Learned estimates of DFT results (not first-principles results).

Within ML-r²SCAN, Pd2As on ZnS(001) is found to have an energy per unit interface area of 1.03 J m⁻².
Within ML-r2SCAN+rVV10, the (011) surface of C8H10O3 (P21) is found to have a surface formation energy of 0.13 J m⁻².
a Ta(110) coating on ZnGa$_2$O$_4$(001) was studied in ML-r2SCAN+rVV10 with HSE06 band edges, where its n-SBH equals 0.31 eV.
Within ML-r²SCAN, tetragonal CuGa$_9$Hf$_2$Nb$_2$Rh$_{10}$ (P4/mmm, No. 123) is found to have a plasma energy ħω_p of 3.43 eV.
Within ML-r²SCAN, the (3-2-12) facet of rhombohedral Ca$_3$OsO$_6$ (calcium osmium oxide) (R-3, No. 148) is found to have a workfunction of 3.98 eV.
orthorhombic Hg-Zn-Ga compound Hg$_2$Zn$_3$Ga$_9$ (Immm, No. 71) was studied in ML-r²SCAN, where its plasma energy ħω_p equals 6.90 eV.
a bilayer of LuSe$_3$ was studied in ML-r2SCAN+rVV10 (remark: this method failed a lab check), where its ideal work of separation equals 0.385 J m⁻².
Within ML-r²SCAN, monoclinic Pm$_4$Sc$_3$Ti$_6$O$_{24}$ (promethium scandium titanium oxide) (P2$_1$/c, No. 14) is found to have an E$_f$ of -3.43 eV atom⁻¹.
tetragonal BeC$_2$O$_6$Sr(110) surface (P-42$_1$m, No. 113) was studied in ML-r²SCAN, where its surface formation energy equals 0.54 J m⁻².
Within ML-r2SCAN+U and HSE06, Sn2VMn2CeO8 (P-1) is found to have a static k value of 26.1.
Pt(001) on BaO-ended BaTiO3(001) (cubic perovskite structure) was studied in ML-r2SCAN+rVV10 with HSE06 band edges, where its n-SBH equals 1.92 eV.
Within ML-r²SCAN, YRh$_5$ on top of 6H-SiC(0001) is found to have an energy per unit interface area of -0.44 J m⁻².
Within ML-r2SCAN+rVV10, the (11-1) facet of monoclinic RhBr$_3$ (rhodium bromide) (C2/m, No. 12) is found to have a VBM depth below vacuum of 6.40 eV.
Within ML-r²SCAN, triclinic Au$_4$In$_2$Ge (gold indium germanide) (P-1, No. 2) is found to have an estimated VBM–CBM gap of 0.00 eV.
Ta8Nb5RuRh2 (Pmmm) was studied in ML-r²SCAN, where its E$_f$ equals -0.27 eV atom⁻¹.
monoclinic Ag$_2$Hg$_7$I$_6$P$_8$ (C2/m, No. 12) was studied in ML-r2SCAN+rVV10, where its estimated VBM–CBM gap equals 1.01 eV.
A neutral Gd monovacancy (V$_\text{Gd}$) in hexagonal FrGdO$_2$ (francium gadolinium oxide) (P6$_3$/mmc, No. 194) (Gd-rich) was studied in ML-r²SCAN, where its E$_{form}$ equals 12.04 eV.
Within ML-r2SCAN with HSE06's shift, a-Te$_{0.64}$Ge$_{0.22}$As$_{0.14}$ (remark: a learned potential made the glass; this method failed a lab check) is found to have an estimated optical band gap (Tauc) of 0.63 eV.
a crystalline Ca$_3$Ni electrode on amorphous Al$_2$O$_3$ was studied in ML-r²SCAN (remark: a learned potential made the glass), where its work per unit area to separate the interface without relaxation equals 2.88 J m⁻².
Within ML-r2SCAN+rVV10, a-Si$_{0.82}$B$_{0.13}$Ge$_{0.05}$O$_{1.94}$ (remark: a learned potential made the glass) is found to have a Young's modulus of 58 GPa.
monoclinic K$_3$NdO$_8$P$_2$ (P2$_1$/m, No. 11) was studied in ML-r²SCAN, where its E$_f$ equals -2.82 eV atom⁻¹.
orthorhombic Al$_2$LaNiPd$_2$Tl$_3$ (Amm2, No. 38) was studied in ML-r²SCAN, where its bulk modulus K equals 83 GPa.
YNi on top of Si(111) was studied in ML-r²SCAN, where its energy per unit interface area equals -1.03 J m⁻².
ZnS0.625Te0.375/In0.5Al0.5P on GaAs(001) was studied in ML-HSE06 + SOC (remark: this method failed a lab check), where its valence-band offset (ZnS$_{0.625}$Te$_{0.375}$ minus In$_{0.5}$Al$_{0.5}$P) equals 0.29 eV.